Surrogate-model predictions

| Compound | Symmetry | System | Functional | Remark | Result |
|---|---|---|---|---|---|
| diamond (C) | - | single Na interstitial and interstitial C side by side | estimated HSE06 | - | binding energy (positive if they attract) (C_i(-1) + Na_i(+1) → C_i–Na_i(0)) 3.21 eV |
| monoclinic ZrO2 | - | nearest-neighbour configuration of Cl on the O sublattice and one In atom in place of a host Zr atom | estimated HSE06 | - | energy gain upon Cl_O(-1) + In_Zr(-1) → Cl_O–In_Zr(-2) 0.9 eV |
| sinoite (Si2N2O) | - | F_N-Sc_Si pair | estimated HSE06 | shallow levels aren't counted | transition level below conduction band (-1/-3) 0.64 eV |
| molybdenite (MoS2) | P63/mmc | Be on Mo's site next to Ge on Mo's site | ML-HSE06 | - | charge-conserving binding energy for Be_Mo(-1) + Ge_Mo(0) → Be_Mo–Ge_Mo(-1) 0.55 eV |
| wurtzite GaN | P63mc | first-neighbour pair formed by the Li_i defect and Ge substituting for Ga | ML-estimated HSE06 | - | Fermi-level-dependent binding energy at the valence band's top -0.48 eV |
| zinc-blende GaAs | - | complex of substitutional La on the Ga site and a single O atom replacing As at nearest-neighbour separation | ML-HSE06 | - | binding energy of the +1 complex 1.07 eV |
| fluorite CaF2 | - | Sr on Ca's site next to interstitial K | ML-predicted HSE06 | shallow levels aren't counted | +1/-1 level below the conduction band minimum 0.4 eV |
| LiTaO3 | R3c | Sb(i) in the -1 charge state, rhombohedral | surrogate r2SCAN | - | diffusion barrier 0.73 eV |